Surrogate-model predictions

We ran ML-HSE06 on As in place of one O atom paired with a Li_i interstitial in β-Ga2O3 in C2/m (remark: shallow levels aren't counted) and found that its transition level above valence band (+2/+1) is 2.15 eV.
When Se on the O site paired with a O vacancy with charge 0 in monoclinic ZrO2 is calculated with ML-estimated HSE06, the migration barrier is 2.93 eV.
We ran ML-HSE06 on a B atom occupying a Hf site paired with Si at a Hf site in m-HfO2 and found that its binding energy evaluated at the host's own trapped hole's level is 0.89 eV.
We ran ML-HSE06 on the In_Sn-Mn_Sn pair in alpha-SnO in P4/nmm and found that its binding energy (positive if they attract) (Fermi level at the valence band's top) is 0.36 eV.
When Ca substituting for Si in the first coordination shell of one Cr atom in an interstitial position in α-quartz SiO2 is calculated with ML-HSE06 (remark: shallow levels aren't counted), the transition level above valence band (-1/-2) is 7.06 eV.
When the 1NN complex of one Zr atom in place of a host Si atom with C occupying one Si site in beta-Si3N4 in P63/m is calculated with ML-predicted HSE06 (remark: shallow levels aren't counted), the transition level for 0/-1 relative to the VBM is 3.55 eV.
We ran ML-estimated HSE06 on the Ca-on-In substitution and a single Ca atom replacing In on neighbouring sites in bixbyite In2O3 in Ia-3 and found that its binding energy, neutral complex from neutral partners is 0.9 eV.
When W replacing an Al atom beside N on the O site in α-Al2O3 is calculated with ML-HSE06 (remark: shallow levels aren't counted), the transition level above valence band (+3/+2) is 0.5 eV.
When the Ga_O-Mn_i complex in Hf0.5Zr0.5O2 in hafnia's polar orthorhombic form, with Hf and Zr in alternate (001) planes is calculated with estimated HSE06, the binding energy (positive if they attract) (Ga_O(-1) + Mn_i(+1) → Ga_O–Mn_i(0)) is 1.49 eV.
When N on O's site next to Te on O's site in zincite (ZnO) is calculated with estimated HSE06 (remark: shallow levels aren't counted), the energy of the 0/-1 transition below the conduction band bottom is 0.84 eV.
We ran surrogate HSE06 on C on the O sublattice in the first coordination shell of Ba substituting for Sc in C-type Sc2O3 (remark: shallow levels aren't counted) and found that its energy of the -1/-3 transition above the valence band top is 4.25 eV.
When the P_In-Li_i pair in zinc-blende InP in F-43m is calculated with ML-estimated HSE06, the energy gain upon P_In(0) + Li_i(+1) → P_In–Li_i(+1) is 0.46 eV.
We ran ML-estimated r2SCAN on Te on N moving with a neighbouring V_N [0] in wurtzite GaN and found that its migration enthalpy is 4.64 eV.
We ran estimated r2SCAN on H(C) diffusing via V(C) in the +1 charge state in SiC in F-43m (3C) and found that its energy barrier for diffusion (excluding formation) is 2.79 eV.
When interstitial Si beside a C atom at an interstitial site in diamond cubic Si is calculated with surrogate HSE06, the binding energy (positive if they attract) (Fermi level at the valence band's top) is 2.2 eV.
We ran ML-predicted HSE06 on Si at a site normally held by Al directly beside one P atom in place of a host Al atom in wurtzite AlN in P63mc and found that its equilibrium binding energy at the conduction band's bottom is 1.26 eV.
We ran ML-predicted HSE06 on the Na_Cd-Sn_Cd pair in zinc-blende CdTe (remark: shallow levels aren't counted) and found that its E(+1/-1) − E_VBM is 1.18 eV.
We ran ML-HSE06 on the F interstitial and Mg at a site normally held by Ga side by side in zinc-blende GaAs in F-43m and found that its fixed-charge binding energy for Mg_Ga(-1) + F_i(+1) → Mg_Ga–F_i(0) is 0.72 eV.
When the K_Mo-W_Mo pair in 2H-MoS2 in P63/mmc is calculated with surrogate HSE06, the binding energy (positive if they attract) (K_Mo(-2) + W_Mo(0) → K_Mo–W_Mo(-2)) is 0.14 eV.
We ran ML-predicted r2SCAN on interstitial manganese diffusion in TiO2 in P42/mnm (rutile, charge +3) and found that its diffusion barrier is 0.97 eV.
When Al on Ge's site next to interstitial K in germanium is calculated with ML-predicted HSE06, the binding energy at E_F = the valence band's top is 0.41 eV.
When one Te atom in place of a host O atom and Na at a site normally held by Y side by side in cubic Y2O3 is calculated with ML-estimated HSE06, the binding energy (positive if they attract) (Na_Y(0) + Te_O(+4) → Na_Y–Te_O(+4)) is 3.51 eV.
When Au in interstitial configuration carrying total charge 0 in diamond is calculated with ML-r2SCAN, the diffusion barrier is 5.13 eV.
When the S_N-Zr_B pair in cubic BN is calculated with surrogate HSE06 (remark: shallow levels aren't counted), the transition level for +2/+1 relative to the VBM is 3.34 eV.